Surrogate-model predictions

At the ML-predicted r2SCAN+rVV10 level, orthorhombic YScO3 (001)/tetragonal Sr3Ti2O7 (001) shows an ideal work of separation of 1.06 J/m².
According to ML-predicted r2SCAN+rVV10, hexagonal Pd2Ge (10-10)/cubic KBr (110) (remark: this method failed a lab check: work of separation) has an ideal work of separation of 0.6 J/m².
At the ML-predicted r2SCAN+rVV10 level, cubic NiAl (110)/orthorhombic InVO4 (010) (remark: this method failed a lab check: work of separation) shows an ideal work of separation of 1.35 J/m².
At the ML-predicted r2SCAN+rVV10 level, P63/mmc TaS2(0001) on I4/mmm TiH2(101) shows an ideal work of separation of 1.44 J/m².
According to ML-predicted r2SCAN+rVV10, cubic Ca2Ta2O7 (110)/cubic Cu2O (110) has an ideal work of separation of 1.33 J/m².
According to ML-predicted r2SCAN+rVV10, Pm-3m ScPd3(100) on I-42d CaGeN2(001) (remark: this method failed a lab check: work of separation) has an ideal work of separation of 2.89 J/m².
At the ML-predicted r2SCAN+rVV10 level, P63/mmc Sr(0001) on I4/mmm Th2N2Te(102) (remark: this method failed a lab check: work of separation) shows an ideal work of separation of 0.85 J/m².
According to ML-predicted r2SCAN+rVV10, tetragonal MoO2 (100)/tetragonal Rb2HgO2 (101) (remark: this method failed a lab check: work of separation) has an ideal work of separation of 0.37 J/m².
According to ML-predicted r2SCAN+rVV10, cubic AlP (100)/tetragonal Sr2ZnN2 (001) has an ideal work of separation of 1.91 J/m².
At the ML-predicted r2SCAN+rVV10 level, cubic CuAu3 (110)/cubic YSe (100) shows an ideal work of separation of 2.06 J/m².
At the ML-predicted r2SCAN+rVV10 level, cubic Mo (110)/GaSe (0001) (P-6m2) (remark: this method failed a lab check: work of separation) shows an ideal work of separation of 1.23 J/m².
At the ML-predicted r2SCAN+rVV10 level, cubic YPd3 (111)/cubic ZrIr3 (111) shows an ideal work of separation of 4.4 J/m².
At the ML-predicted r2SCAN+rVV10 level, Fe (110) on a rutile-structured MgF2 (101) substrate (remark: this method failed a lab check: a work of adhesion's change between two substrates) shows an ideal work of separation of 0.99 J/m².
At the ML-predicted r2SCAN+rVV10 level, cubic PtIn2 (110)/orthorhombic TiGe2 (001) shows an ideal work of separation of 2.08 J/m².
At the ML-predicted r2SCAN+rVV10 level, Pm-3m VRh3(110) on I4/mmm Sr2ZnN2(001) (remark: this method failed a lab check: work of separation) shows an ideal work of separation of 2.58 J/m².
According to ML-predicted r2SCAN+rVV10, P-6m2 ZrTe(10-11) on R-3m B6P(10-11) (remark: this method failed a lab check: work of separation) has an ideal work of separation of 3.1 J/m².
According to ML-predicted r2SCAN+rVV10, cubic Ag (100)/cubic LaZn (111) has an ideal work of separation of 2.01 J/m².
According to ML-predicted r2SCAN+rVV10, monoclinic TaAs2 (20-1)/cubic CsPbF3 (100) (remark: this method failed a lab check: work of separation) has an ideal work of separation of 0.46 J/m².
According to ML-predicted r2SCAN+rVV10, Fm-3m HgPo(100) on Fm-3m PbSe(100) (remark: this method failed a lab check: work of separation) has an ideal work of separation of 0.77 J/m².
At the ML-predicted r2SCAN+rVV10 level, hexagonal GaN (10-10)/tetragonal GdVO4 (110) shows an ideal work of separation of 1.08 J/m².
According to ML-predicted r2SCAN+rVV10, cubic Al (111)/cubic KBr (110) (remark: this method failed a lab check: work of separation) has an ideal work of separation of 0.29 J/m².
According to ML-predicted r2SCAN+rVV10, monoclinic HfTe3 (001)/orthorhombic Ag3Sn (100) has an ideal work of separation of 0.74 J/m².
At the ML-predicted r2SCAN+rVV10 level, cubic Ta (100)/cubic Rb2S (110) (remark: this method failed a lab check: work of separation) shows an ideal work of separation of 0.87 J/m².
According to ML-predicted r2SCAN+rVV10, cubic TmAu (111)/trigonal Ti6O (0001) has an ideal work of separation of 3.19 J/m².
According to ML-predicted r2SCAN+rVV10, cubic Ir3Ge7 (100)/monoclinic CuAl (001) has an ideal work of separation of 2.75 J/m².
At the ML-predicted r2SCAN+rVV10 level, hexagonal Al5C3N (0001)/cubic PbSe (111) shows an ideal work of separation of 0.4 J/m².
According to ML-predicted r2SCAN+rVV10, I-4 Zr3Te(110) on Pm-3m ScPt3(110) has an ideal work of separation of 5.81 J/m².
At the ML-predicted r2SCAN+rVV10 level, orthorhombic CuTe (001)/hexagonal ZrTe (10-11) shows an ideal work of separation of 1.27 J/m².
At the ML-predicted r2SCAN+rVV10 level, cubic TiRe (111)/cubic CoSi2 (111) shows an ideal work of separation of 5 J/m².
According to ML-predicted r2SCAN+rVV10, Fm-3m NaBr(100) on Pm-3m BaZrO3(100) has an ideal work of separation of 0.95 J/m².
According to ML-predicted r2SCAN+rVV10, cubic ScRh3 (100)/cubic LaMg2 (100) has an ideal work of separation of 3.9 J/m².
According to ML-predicted r2SCAN+rVV10, hexagonal TaB2 (10-12)/tetragonal Sn (100) has an ideal work of separation of 2.53 J/m².